Estimated by a model fitted to DFT

| compound | method | remark | work of separation [J/m²] |
|---|---|---|---|
| tetragonal Ir3Si(101) deposited on orthorhombic Sr2PdO3(001) | ML-estimated r²SCAN+rVV10 | this method failed a lab check: work of separation | 0.94 |
| pyrite-type RuSe2(100) deposited on PbFCl-type BaHCl(001) | ML-estimated r²SCAN+rVV10 | - | 0.72 |
| orthorhombic ZnGeN2(010) deposited on monoclinic As2Te3(001) | ML-estimated r²SCAN+rVV10 | - | 0.6 |
| Pm-3m K3AuO(110) on Fm-3m Rb2Te(111) | ML-estimated r²SCAN+rVV10 | - | 0.46 |
| tetragonal FeGa3(101) deposited on cubic KHgF3(110) | ML-estimated r²SCAN+rVV10 | - | 2.26 |
| Fm-3m ZrC(100) on Immm V3B4(001) | ML-estimated r²SCAN+rVV10 | - | 3.8 |
| fluorite-type PtIn2(110) deposited on hexagonal Pd2Ge(11-21) | ML-estimated r²SCAN+rVV10 | - | 2.13 |
| I4/mcm CuAl2(101) on P-3m1 La2O2S(01-11) | ML-estimated r²SCAN+rVV10 | this method failed a lab check: work of separation | 1.1 |
| Fm-3m Ca(110) on P4/nmm NaMgAs(101) | ML-estimated r²SCAN+rVV10 | this method failed a lab check: work of separation | 1 |
| Sr(001) on ZrO2(210) (polar orthorhombic hafnia structure) | ML-estimated r²SCAN+rVV10 | this method failed a lab check: a work of adhesion's change between two substrates | 1.33 |
| P6/mmm ScB2(10-11) on P63/mmc Ti2AlC(0001) | ML-estimated r²SCAN+rVV10 | - | 3.74 |
| Pnma PtGe(001) on P63/mmc Sr(0001) | ML-estimated r²SCAN+rVV10 | - | 2.16 |
| MAX-phase Ti2GaN(0001) deposited on cubic SiC2N4(111) | ML-estimated r²SCAN+rVV10 | this method failed a lab check: work of separation | 2.31 |
| Cu(001)/Nb-terminated NbB2(0001) stack | ML-estimated r²SCAN+rVV10 | this method has passed no lab check, and failed one on pairs that react | 4.55 |
| P6/mmm YGa2(11-20) on P42/nmc ZrO2(101) | ML-estimated r²SCAN+rVV10 | this method failed a lab check: work of separation | 1.33 |
| cubic ZnSe(110) deposited on rhombohedral NaLuS2(0001) | ML-estimated r²SCAN+rVV10 | - | 0.24 |
| P4/mbm V3B2(100) on Cmcm CaTi2O4(001) | ML-estimated r²SCAN+rVV10 | - | 2.67 |
| tetragonal Mo2B(101) deposited on orthorhombic Pd7Se4(010) | ML-estimated r²SCAN+rVV10 | - | 3.77 |
| CoAl(110)/MoSi-terminated Mo3Si(001) stack | ML-estimated r²SCAN+rVV10 | this method has passed no lab check, and failed one on pairs that react | 4.06 |
| tetragonal K2UO4(001) deposited on tetragonal Sr2TiO4(001) | ML-estimated r²SCAN+rVV10 | - | 0.42 |
| fcc Pt(100) deposited on cubic Laves phase ZrW2(100) | ML-estimated r²SCAN+rVV10 | - | 6.31 |
| tetragonal CuAlS2(101) deposited on trigonal Te(10-10) | ML-estimated r²SCAN+rVV10 | - | 0.44 |
| α-Ta(111) deposited on anti-ThCr2Si2-type Gd2BiO2(101) | ML-estimated r²SCAN+rVV10 | - | 2.7 |
| antifluorite Na2Te(110) deposited on cubic ZnSe(110) | ML-estimated r²SCAN+rVV10 | - | 0.45 |